Rough figures, taken from calculations and perturbed at random

We ran approximate DFT-HSE06 on the Cu interstitial in alpha-quartz SiO2 in P3221 and found that its (+/2+) defect level below the bottom of the conduction band is 6.12 eV.
We ran approximate DFT-HSE06 on Ag on Si's site next to interstitial H in diamond cubic Si in Fd-3m (remark: at or just beyond a band edge in HSE06) and found that its (+/2+) defect level below the bottom of the conduction band is 1.17 eV.
We ran approximate DFT-HSE06 on a B-on-Si substitution paired with a Ti-on-Hf substitution in Hf1 O4 Si1 in I41/amd and found that its (2−/−) defect level below the bottom of the conduction band is 2.77 eV.
When a C-on-O substitution paired with the F interstitial in baddeleyite-type HfO2 is calculated with approximate DFT-HSE06 (remark: the host may rearrange around C_O–F_i(-1); C_O–F_i can rearrange into a lower defect), the (−/0) defect level below the bottom of the conduction band is 2.85 eV.